Output of a DFT surrogate for materials that may not exist (not calculations):

ML-DFT (r2SCAN) gives a (-121) slab of LuMoO4 (P-1, #2) (from the bulk band edges) an ionization potential of 5.70 eV.